A fitted model's guesses (not simulated directly).

ML-RPBE run on Hf1 P1 Zr1(101) surface [Pnma] finished: H adsorption energy (RPBE) = -1.21 eV
ML-BEEF-vdW, on RPBE's structures run on Cu1 Sn1 Tb1(10-12) surface [P63mc] finished: ΔE_ads of N* (DFT, BEEF-vdW) = -1.11 eV